Estimates, from a fitted model

# ML-estimated lattice constant a [nm]; ML-estimated formation enthalpy [eV per atom]
RbCrSe2 [R-3m], 0.3851, -1.01
Li₀.₉₃₁₂Rb₀.₀₃₈₈Ni₀.₄₂Mn₁.₆₁O₄ [Fd3̄m, no. 227], 0.876, -1.99
IrICl [P4/nmm, no. 129], 0.4835, -0.34
CsCaCl4 [P4/nmm], 0.696, -2.22
Os₂RbBa₃O₉ [P6₃/mmc, no. 194], 0.632, -2.17
Rb0.5Ag0.5MgF3 [Pm-3m], 0.4516, -3.14
Ca2MgTeO6 [Fm-3m], 0.741, -2.66
Mn2.15Ir4.96Ag0.04B2 [P4/mbm], 0.977, -0.33